Learned estimates of DFT results (not calculations).

## Ba<sub>2</sub>NiTeO<sub>6</sub> (111) [Fm-3m]
an ML model of the study of adsorption in HSE06+D4 (starting from r2SCAN's structures) results
H adsorption energy (HSE06+D4): -0.3 eV

## NiZnO<sub>2</sub> [P3m1], O interstitial, in the growth environment that most promotes this defect
ML-r2SCAN with HSE06 band edges results
remark: further charges may be stable
formation energy ΔE<sub>f</sub> with the Fermi level at the center of the bandgap: 2.6 eV

## amorphous 64Ta<sub>2</sub>O<sub>5</sub>–36Na<sub>2</sub>O (mol%)
ML-r2SCAN with HSE06's shift results
remark: a learned potential made the glass; this method failed a lab check
estimated Tauc-plot optical bandgap: 4.7 eV

## Lu2Sn2O7 [C2/m], As on Sn's site, in the growth that favours it most
ML-r2SCAN with HSE06 band edges results
remark: further charges may be stable
formation energy ΔE<sub>f</sub> with the Fermi level at the center of the bandgap: -0.4 eV

## ScAuZn<sub>2</sub> (110) [Fm-3m]
ML-RPBE results
E<sub>ad</sub> of Cl using RPBE: -2.0 eV

## In0.5Al0.5As/AlSb on In0.125Al0.875Sb(001)
ML-HSE06 with spin–orbit coupling results
remark: this method failed a lab check
valence band offset ΔE<sub>v</sub> (positive if lower in AlSb): -0.2 eV

## MgSc<sub>2</sub>O<sub>4</sub> [Cmcm], neutral O monovacancy, O-rich
ML-r2SCAN results
formation energy: 6.7 eV

## Ba<sub>9</sub>Bi<sub>2</sub>Te<sub>6</sub> [Cmcm], Te antisite on the Bi site
ML-DD-RSH-CAM results
remark: further charges may be stable
(0/-) CTL above the VBM: 1.6 eV

## RbNiAsO4 [R-3]
ML-r2SCAN+U+rVV10 results
m<sub>e</sub>*: 0.5 m_0

## SbZr gate electrode on a-SiO<sub>2</sub>
ML-r2SCAN results
remark: a learned potential made the glass; this method failed a lab check
effective work function (EWF): 4.2 eV

## crystalline MoTaN<sub>2</sub> gate electrode on a-Al<sub>2</sub>O<sub>3</sub>
ML-r2SCAN results
remark: a learned potential made the glass; this method failed a lab check
effective work function (EWF): 4.9 eV

## Li3BN2 [P21/c], C on N's site, in the growth that favours it most
ML-r2SCAN with HSE06 band edges results
remark: further charges may be stable
formation energy ΔE<sub>f</sub> with the Fermi level at the center of the bandgap: 1.5 eV